Values estimated by a neural network (not first-principles results)

compound	space group	functional	result
Mo₃Ce₂NbN₆	C2/m	ML-DFT-r2SCAN	D(EF) 0.500 per eV per atom
KBaSrYTe₄	R-3m	ML-r²SCAN+rVV10 shifted to the HSE06 gap	ideal solar cell efficiency for a 0.5 μm thick absorber with direct absorption only 5.0 %
Th2MoOs3	R-3m	ML-DFT-r2SCAN	density ρ 16.1 g/cc
C₈H₁₀N₁₄O₄	P-1	ML-r²SCAN+rVV10	estimated slope of the minimum direct gap vs. ln(V/V0) 1.25 eV